Estimated by a model fitted to DFT

- m-HfO2, substitutional La on the Hf site directly beside one Na atom in place of a host Hf atom: estimated HSE06 binding energy of the -1 complex 0.88 eV